crystal  theory  remark  ideal work of separation [J/m^2]
tetragonal Ba₂OTe (001) on tetragonal NbPd₃ (001)  ML-r2SCAN+rVV10  this method failed a lab check  1.35